ML-r2SCAN gives monoclinic strontium phosphide Sr3P14(011) in P2_1/c an ionization potential of 4.96 eV.
ML-r2SCAN+rVV10 with HSE06 band edges gives Ce(001) on KBr(001) (rock salt structure) a ΦBn of 0.96 eV.
ML-r2SCAN+rVV10 gives the ML phosphorene/Cu (110) interface a work per unit area to rigidly separate the interface of 1.67 J/m2.
ML-r2SCAN+rVV10 gives triclinic C8H7CaF4O2Si in P-1 an electron effective mass m* of 4.9 m_0.
ML-r2SCAN gives cubic nickel vanadium sulfide Ni3VS4 in P-43m a modulus of rigidity of 26.0 GPa.
ML-r2SCAN+U predicts that trigonal FeGe2LaO7 in P3_221 (remark: without LO-TO splitting) has a maximum zone-center phonon frequency (no LO-TO splitting) of 861 1/cm.
ML-r2SCAN with HSE06 band edges predicts that a calcium vacancy in monoclinic CaI2·2H2O in C2/m (remark: further charges may be stable) has an acceptor ionization energy (0/-1) of 1.29 eV.
ML-r2SCAN+rVV10 gives amorphous Ge63Te21Se16 (remark: a learned potential made the glass) a mass density ρm of 5.22 g/cm³.
ML-r2SCAN+rVV10 predicts that hexagonal CoSn (10-10) on InSe (0001) [P6_3/mmc] (remark: this method failed a lab check) has an ideal work of separation of 0.70 J/m2.
ML-PBEsol predicts that PuRh2Sn2 in I4/mmm has an electron-phonon resistivity at 300 K of 58 uOhm cm.
ML-r2SCAN+rVV10 gives double-layer MnC4N2H8O4 (remark: this method failed a lab check) a W_sep of 0.411 J/m2.
ML-r2SCAN+rVV10 predicts that orthorhombic barium calcium manganese telluride BaCaMnTe3 in Cmcm has a hole effective mass of 1.65 m_0.
ML-r2SCAN+rVV10 with HSE06 band edges predicts that the ML WSi2N4/Zn (0001) interface (remark: this method failed a lab check) has a ΦBn of 0.96 eV.
ML-r2SCAN+rVV10 predicts that the ML PdS2/MoSi2 (110) interface has a work per unit area to rigidly separate the interface of 1.56 J/m2.
ML-r2SCAN+rVV10 gives cubic YNi2 (111) on cubic PbTiO3 (100) (remark: this method failed a lab check) an ideal work of separation of 3.25 J/m2.
ML-r2SCAN+rVV10 predicts that triclinic Br9CsK3Li2Na3 in P-1 has an electron effective mass m* of 0.39 m_0.
ML-r2SCAN predicts that tetragonal GaHf3Mg2PdPt2 in P4 has a plasma energy of 3.25 eV.
ML-r2SCAN+D3 gives amorphous Ge32Sb16Te52 (remark: a learned potential made the glass) an estimated bandgap without tail states of 0.95 eV.
ML-HSE06 gives orthorhombic lithium copper vanadium oxide Li2CuVO4(120) in Pmn2_1 (from the bulk band edges) an ionization potential of 5.28 eV.
ML-HSE06 predicts that Pb2In2Te3 in P21/c has an estimated bandgap of 0.43 eV.
ML-r2SCAN predicts that rhombohedral Fe12In4Mn2PdV in R3 has a plasma energy of 3.32 eV.
ML-r2SCAN predicts that trigonal titanium tin oxide Ti19Sn16O4 in P-3m1 has an estimated bandgap of 0.00 eV.
ML-r2SCAN+rVV10 predicts that Pm-3m ThRh3(110) on F-43m GaSb(100), fit 2 (remark: this method failed a lab check) has an ideal work of separation of 3.39 J/m2.
ML-r2SCAN+rVV10 and HSE06 predicts that C12H6Br4O4S in C2/c has a static εr of 4.22.